Surrogate-model predictions for real and hypothetical materials (not calculations).

CoGa₃₁O₃₂ (cobalt gallium oxide) (I4mm, #107)
functional: ML-DFT-r2SCAN
Young's modulus E: 118 GPa

BaMg2GeGa (I4mm)
functional: ML-DFT-r2SCAN
L* value: 76.1